## K3OI (100)/AlP (111)A stack
ML-r2SCAN+rVV10 results
remark: this method failed a lab check
work of separation: 1.89 J/m²

## glassy 68CaO·32SiO2
ML-r2SCAN+rVV10 results
remark: a learned potential made the glass
formation energy: -3.25 eV/atom

## glassy Si0.58Al0.23Y0.11La0.08O1.439N0.234
an ML model of a learned potential results
density: 3.22 g/cm³

## RbLa2NbO6 (space group P21/c)
ML-hybrid DFT (HSE06) results
electronic permittivity: 3.86

## La3Mg5Al4Pt6 (space group P-1), (100) surface
ML-DFT (r2SCAN) results
surface energy: 1.12 J/m²

## Ge3S(001) surface (space group Cmcm)
ML-DFT (r2SCAN) results
surface energy: 0.55 J/m²

## Pd4Pt4Au (space group I4/mmm)
ML-DFT (r2SCAN) results
remark: without LO-TO splitting
top optical phonon: 212 cm⁻¹

## BaInPb (space group Pnma)
ML-DFT (r2SCAN) results
mean linear thermal expansion at 300 K: 20.1 ppm/K

## VTe2–monolayer BiOCl interface
ML-r2SCAN+rVV10 with HSE06 band edges results
remark: this method failed a lab check
electron barrier: 0.18 eV

## potassium trisulfide (K2S3) (space group Cmc21)
ML-r2SCAN+rVV10 results
mean electron mass: 0.64 electron masses

## Ag3ScF6 (space group P21/c), interstitial F
ML-DD-RSH-CAM results
remark: further charges may be stable
transition level above valence band (+1/0): 1.79 eV

## Mg2ZnSeS2 (space group Cmc21), interstitial P atom (P_i)
an ML model of the study of a defect (r2SCAN+rVV10, against HSE06's band edges, with one trapped carrier's self-interaction removed) results
remark: further charges may be stable
defect's formation energy in mid-gap, under the growth that favours it: 2.75 eV

## glassy 80HfO2·14.3Al2O3·5.7TiO2
ML-r2SCAN+rVV10 results
remark: a learned potential made the glass
formation energy: -3.60 eV/atom

## Zn3MoN4 (space group Pmn21), Mo self-interstitial (Mo_i)
ML-r2SCAN with HSE06 band edges results
remark: further charges may be stable
transition level above valence band (+1/0): 2.58 eV

## Si (110)/NbH2 interface, with interfacial Te
ML-r2SCAN with HSE06 band edges results
remark: this method failed a lab check
electron barrier: 0.19 eV

## HfO2 (100) (polar orthorhombic hafnia structure)/Pt3Sn (111) interface
ML-r2SCAN+rVV10 with HSE06 band edges results
electron barrier: 2.35 eV

## Ga7In8AgF48 (space group P-1)
ML-r2SCAN+U results
shear modulus: 31.3 GPa

## LaLuO3/Ba0.5Sr0.5ZrO3 interface (substrate: PbSnO3(001))
an ML model of a dielectric-dependent hybrid with spin–orbit coupling results
remark: this method failed a lab check
electron barrier from the first layer into the second: -1.93 eV

## NaIn4Sn3H7F12 (space group R3)
ML-DFT (r2SCAN) results
hole mass: 4.3 m_e

## Ba2Bi2O5 (100)/Sc2S3 (001) stack
ML-r2SCAN+rVV10 results
remark: this method failed a lab check
work of separation: 0.96 J/m²

## sphene (calcium titanium silicate) (space group C2/c), Si vacancy (V_Si), Δμ at the growth limit of lowest defect ΔH_f
ML-r2SCAN with HSE06 band edges results
remark: further charges may be stable
formation energy with Fermi level in mid gap: 4.34 eV

## Mg2Ir3PtSi4 (space group P-4m2)
ML-DFT (r2SCAN) results
shear modulus: 46.5 GPa

## amorphous Zn52W48 oxide
ML-r2SCAN+rVV10 results
remark: a learned potential made the glass
density: 5.89 g/cm³

## GaP/Al0.375Ga0.625As0.9375Sb0.0625 on GaAs(001)
ML-HSE06 with spin–orbit coupling results
remark: this method failed a lab check
hole barrier from the first layer into the second: -0.21 eV

## iron(III) tantalate (FeTaO4) (space group C2221), (011) slab, from the bulk band edges
ML-hybrid DFT (HSE06) results
ionization potential: 8.46 eV

## Zn3P2S8 (space group P-4n2)
ML-DFT (r2SCAN) results
static permittivity: 7.9

## Ca2HfFeCu3 (space group R-3m)
ML-DFT (r2SCAN) results
energy of formation: 0.03 eV per atom

## Sc2VCu9O12 (space group C2/c)
ML-r2SCANh results
predicted band gap: 1.29 eV

## SrI2O8 (space group C2/m)
ML-r2SCAN+U+rVV10 results
mean electron mass: 0.66 electron masses

## GaAs/In0.5Al0.5P on GaAs0.9375Sb0.0625(110)
ML-HSE06 with spin–orbit coupling results
remark: this method failed a lab check
hole barrier from the first layer into the second: 0.76 eV

## yttrium fluoride (YF3) (space group P63/m), S replacing F (S_F)
ML-r2SCAN with HSE06 band edges results
remark: further charges may be stable
transition level above valence band (0/-1): 5.44 eV

## Hf5Si3 (10-11)/SrN2O6 (111) stack
ML-r2SCAN+rVV10 results
remark: this method failed a lab check
work of separation: 4.74 J/m²